| crystal | space group | system | method | remark | result |
|---|---|---|---|---|---|
| Fe3Co4Se | Im-3m | - | ML-r2SCAN meta-GGA | - | plasma energy ħω_p 4.27 eV |
| interface of InAs with GaAsSb (12.5% Sb), coherently strained to (110)-oriented In0.35Ga0.65As | - | - | ML-HSE06 + SOC | this method failed a lab check | ΔEc (GaAs0.875Sb0.125 relative to InAs) 0.24 eV |
| tetragonal Ca4MgIn5 | P4/mmm, #123 | - | ML-r2SCAN meta-GGA | - | plasma energy ħω_p 5.71 eV |
| tetragonal Ga2SSe4 | P4/nnc, #126 | - | ML-r2SCAN+rVV10 | - | effective hole mass 1.02 m0 |
| cubic NSi | P213, #198 | Pd-on-Si substitution (Pd_Si) | ML-DD-RSH-CAM | further charges may be stable | (-1/0) defect level above the top of the valence band 1.99 eV |
| monoclinic NaScO2 | C2/c, #15 | - | ML-HSE06 hybrid DFT | - | estimated electronic band gap 5.86 eV |
| FrTi3MnIBr8 | R3m | - | ML-r2SCAN+rVV10 | - | rigidity modulus 10.2 GPa |
| PtSn/ZnO(10-10) metal-semiconductor junction | - | - | ML-r2SCAN meta-GGA | - | interface energy 1.25 J m⁻² |
| orthorhombic Al6Si3TeS2 | Ama2, #40 | - | ML-r2SCANh | - | ε∞ 8.1 |
| cubic ThN(100)/cubic NaCl(100) interface | - | - | ML-r2SCAN+rVV10 with HSE06 band edges | this method failed a lab check | Ec − EF at the interface 0.75 eV |
| rhombohedral Ta2FeGaO6 | R3, #146 | - | ML-r2SCAN+U | without LO-TO splitting | ω_max(Γ) 770 cm^-1 |
| crystalline Ir3Al deposited on amorphous Al2O3 | - | - | ML-r2SCAN meta-GGA | a learned potential made the glass; this method failed a lab check | metal gate effective work function 4.91 eV |
| Mg0.43Al0.41Si0.16O1.365 glass | - | - | ML-r2SCAN meta-GGA | a learned potential made the glass | energy of formation -2.99 eV per atom |
| TiIr3/ZnSe(001) metal-semiconductor junction | - | - | ML-r2SCAN with HSE06 band edges | this method failed a lab check | Ec − EF at the interface 1.34 eV |
| Hf6Ca2SiFe7O24 | P63/mmc | - | ML-r2SCAN+U | - | ΔEf -2.87 eV per atom |
| tetragonal LaMn4As2 | P42/mnm, #136 | (211) surface | ML-r2SCAN meta-GGA | - | WF 3.63 eV |
| Ge0.12P0.05Te0.09S0.74 glass | - | - | ML-r2SCAN+rVV10 | a learned potential made the glass | mass density ρm 2.68 g/cc |
| tetragonal Mg2Zr3O8 | I4/mcm, #140 | - | ML-HSE06 hybrid DFT | - | ε∞ 3.60 |
| trigonal Hf7Ge2As2S21 | P-3m1, #164 | - | ML-HSE06+D3 | - | estimated electronic band gap 1.59 eV |
| Sb3BaTe4 | Pm-3m | (111) surface | ML-r2SCAN+rVV10 | - | surface formation energy 0.25 J m⁻² |
| monoclinic CsRb4SnP3 | C2/m, #12 | - | ML-r2SCAN+rVV10 | - | ΔEf -0.48 eV per atom |
| Hf2Zr2Tl4C3 | P-3m1 | (10-11) surface | ML-r2SCAN meta-GGA | - | WF 3.76 eV |
| tetragonal ordered Cs2K0.5Rb1.5Br1.5Cl0.5O | I4/mmm, #139 | - | ML-r2SCAN+rVV10 | - | effective hole mass 1.63 m0 |
| hexagonal ScCo3 | P-6m2, #187 | - | ML-r2SCAN meta-GGA | without LO-TO splitting | ω_max(Γ) 316 cm^-1 |